Estimated by a model fitted to DFT

Compound & Functional & Remark & Ideal work of separation (W$_{sep}$) [J m⁻²] \\
\hline
CuZn(110) coating on CoSi(001) & ML-r2SCAN+rVV10 & this method has passed no lab check, and failed one on pairs that react & 3 \\